Estimates, from a fitted model

# ML-estimated second-order elastic constant C44 [GPa]; ML-estimated thermal conductivity [W/(m K)]; ML-estimated bulk modulus [GPa]; ML-estimated shear modulus [GPa]; ML-estimated melting point [K]
Nb0.03Ta0.97C0.99: 198 54 345 221 4047
ZrGe3 [I4/mmm]: 81 28 107 75 1424
niobium diphosphide: 126 17 181 118 1929
Cu0.99Pd0.01: 76 360 140 48.2 1337
NaTaSe3: 12.9 0.8 34.2 14.6 1104
Rb2DyAgCl6: 7.0 0.53 24.6 10.1 906
Sr0.4Ba0.6I2 [Fm-3m]: 7.0 0.58 19.8 9.0 943
AlAsS4: 18.2 2.8 18.8 11.7 926
ordered Cs0.5K0.5I: 3.57 1.1 11.4 5.6 859
Sc0.9Dy0.1BaCd0.05O2: 52 9 103 54 2086
CsLuSe2: 25.5 1.7 40.6 24.2 1727
W0.96Co0.04C: 282 64 401 268 3123
NiPt7 [Fm-3m]: 97 53 276 75 1814
Ba3Zn4Se5S2: 26.1 0.77 49.8 27.5 1494
PtSe: 23.6 11 104 27.2 1503
Ce0.2Mo0.8: 47.5 34 175 53 2010
Tl0.15K0.85F: 12.1 1.3 29.8 14.9 939
OsPt [Fm-3m]: 174 67 330 166 2394
LiMgF3: 56 6.8 85 52 1185
Ti1.1Al0.9: 87 23 110 76 1690
Al0.8Co1.896Cu4.424W0.88: 88 21 175 66 1254
Mg0.6Co0.4O [Fm-3m]: 105 9 161 93 2146
CsHoFeBrO6: 18.7 1.6 51 22.0 1177
Ta0.8V0.2: 65 31 184 63 2594